Machine-learning estimates, not calculations

1. film of cubic LiZn(100) on cubic Ca₄Al₆O₁₃(100): ML-r2SCAN+rVV10 (remark: this method failed a lab check: work of separation) interfacial work of separation 1.19 J/m2
2. Pa-3 ZnSe2(100) on P212121 As2O5(100): ML-r2SCAN+rVV10 interfacial work of separation 1.26 J/m2
3. film of tetragonal CuAl₂(110) on cubic BaF₂(111): ML-r2SCAN+rVV10 (remark: this method failed a lab check: work of separation) interfacial work of separation 0.61 J/m2
4. Zn(0001) on IrO₂(101): ML-r2SCAN+rVV10 (remark: this method has passed no lab check, and failed one on pairs that react) interfacial work of separation 2.16 J/m2